SrGeSi3 (No. 107) was studied in ML-r2SCAN, where its ν equals 0.29.
PuUSc2O8 (No. 47) was studied in ML-r2SCAN, where its hole eff. mass (c direction) equals 5 m₀.